Rough figures, taken from calculations and perturbed at random

compound & space group & case & method & remark & result \\
\hline
HfZrO4 & Pc & C on O's site next to Si on Hf's site, an ordered alloy & approximate HSE06 & - & ε(2+/4+) − E$_{v}$ 2.78 eV \\
wurtzite BeO & P63mc & B on Be's site & approximate HSE06 & - & ε(3-/-) − E$_{v}$ 8.71 eV \\
Si & - & N–C defect pair (N$_{\mathrm{i}}$–C$_{\mathrm{Si}}$) & approximate HSE06 & - & ε(-/0) − E$_{v}$ 0.72 eV \\
baddeleyite-type HfO$_{2}$ & - & F–S defect pair (F$_{\mathrm{i}}$–S$_{\mathrm{O}}$) & approximate HSE06 & S_O–F_i(+3) can rearrange into a lower defect; S_O–F_i can rearrange into a lower defect; the host may rearrange around S_O–F_i(+3) & ε(2+/3+) − E$_{v}$ 1.45 eV \\
α-SnO & P4/nmm & N on O's site next to a vacancy of Sn & approximate HSE06 & - & ε(3-/-) − E$_{v}$ 0.06 eV \\
AlN & - & vacancy–Mg defect pair (V$_{\mathrm{Al}}$–Mg$_{\mathrm{Al}}$) & approximate HSE06 & Mg_Al–v_Al can rearrange into a lower defect & ε(-/0) − E$_{v}$ 1.82 eV \\
GaN & - & Li–Li defect pair (Li$_{\mathrm{i}}$–Li$_{\mathrm{Ga}}$) & approximate HSE06 & - & ε(-/0) − E$_{v}$ 0.61 eV \\
bixbyite In2O3 & Ia-3 & C on O's site next to interstitial H & approximate HSE06 & the host may rearrange around C_O–H_i(+5); C_O–H_i(+5) may not be converged; the host may rearrange around C_O–H_i(+3) & ε(3+/5+) − E$_{v}$ 2.05 eV \\
beta-Ga2O3 & C2/m & C on O's site next to Fe on Ga's site & approximate HSE06 & - & ε(-/0) − E$_{v}$ 3.55 eV \\
θ-Al$_{2}$O$_{3}$ & - & H–H defect pair (H$_{\mathrm{i}}$–H$_{\mathrm{i}}$) & approximate HSE06 & - & ε(2-/0) − E$_{v}$ 4.91 eV \\
hafnon (HfSiO$_{4}$) & - & H–Ti defect pair (H$_{\mathrm{i}}$–Ti$_{\mathrm{Hf}}$) & approximate HSE06 & - & ε(3-/2-) − E$_{v}$ 6.86 eV \\
beta-Si$_{3}$N$_{4}$ & - & O–vacancy defect pair (O$_{\mathrm{i}}$–V$_{\mathrm{Si}}$) & approximate HSE06 & v_Si–O_i(0) can rearrange into a lower defect; v_Si–O_i(-1) can rearrange into a lower defect; v_Si–O_i can rearrange into a lower defect & ε(-/0) − E$_{v}$ 1.32 eV \\